Properties predicted by machine learning for possibly hypothetical materials:

According to ML-r²SCAN with HSE06 band edges, the TiRu/diamond(111) interface (remark: this method failed a lab check) has a barrier height ΦBn of 4.14 eV. At the ML-HSE06 + SOC level, In0.3125Ga0.6875As0.1875Sb0.8125/GaSb0.9375As0.0625, strained to GaSb (001) (remark: this method failed a lab check) shows an Ev(In0.3125Ga0.6875As0.1875Sb0.8125) - Ev(GaAs0.0625Sb0.9375) of -0.01 eV.